Estimated by a model fitted to DFT

formula  method  remark  work of separation [J/m²]
film of Imm2 Cu2SnTe3(101) on P63mc CdS(11-20)  ML-predicted r2SCAN+rVV10  this method failed a lab check: work of separation  0.5
film of I4/mcm W5Si3(100) on Pnma Nb2C(100)  ML-predicted r2SCAN+rVV10  -  3.3
Fm-3m Al(111) on P63/mmc C(0001)  ML-predicted r2SCAN+rVV10  -  0.2
film of P-6m2 LiPd(0001) on C2/c LaNbO4(110)  ML-predicted r2SCAN+rVV10  this method failed a lab check: work of separation  0.9
film of P-3m1 Ni2In3(10-10) on Pnnm RuAs2(010)  ML-predicted r2SCAN+rVV10  this method failed a lab check: work of separation  2.2
film of Ibam SiSe2(010) on Ima2 Ba2In2O5(100)  ML-predicted r2SCAN+rVV10  -  1.5
film of Imm2 Cu2SnTe3(010) on Fm-3m SnF3(110)  ML-predicted r2SCAN+rVV10  this method failed a lab check: work of separation  0.3
NiAl(110) on ZrSi(210) (FeB structure)  ML-predicted r2SCAN+rVV10  this method has passed no lab check, and failed one on pairs that react  2.8
film of I-43d Sc4C3(110) on Fm-3m RbH(110)  ML-predicted r2SCAN+rVV10  -  1.2
film of P42/mnm RuO2(110) on F-43m CdTe(110)  ML-predicted r2SCAN+rVV10  this method failed a lab check: work of separation  1
film of Pnma Cr3C(010) on R-3c CaCO3(0001)  ML-predicted r2SCAN+rVV10  this method failed a lab check: work of separation  1.5
Pnnm In4Se3(010) on I-42m Cu2CdSiTe4(001)  ML-predicted r2SCAN+rVV10  -  0.3
Fm-3m Al(100) on P-3m1 Ta2C(01-11)  ML-predicted r2SCAN+rVV10  -  3.1
film of Fm-3m Pt(110) on P-6m2 MoP(0001)  ML-predicted r2SCAN+rVV10  -  5.3
film of I-43d Sc4C3(110) on Fm-3m LiI(110)  ML-predicted r2SCAN+rVV10  -  1.3
film of Fm-3m Ir(110) on P42/mnm ZnF2(110)  ML-predicted r2SCAN+rVV10  this method failed a lab check: work of separation  0.9